Compound  Symmetry  System  Method  Remark  Result
Sr2GaAsN4  No. 31  H interstitial defect (H_i), under the most favorable growth conditions for the defect  ML-r²SCAN with HSE06 band edges  further charges may be stable  E_form (EF at midgap) 0.42 eV
YFeAg2 intermetallic  No. 166  -  ML-r2SCAN  -  E_form -0.01 eV/atom
Rb5Cs2Ag8V5O20  No. 5  -  ML-r²SCAN+rVV10  -  CBM effective mass 1.76 m_0
BaAl4O7 (barium aluminum oxide)  No. 31  -  ML-r2SCAN  -  effective mass of holes 7.4 m_0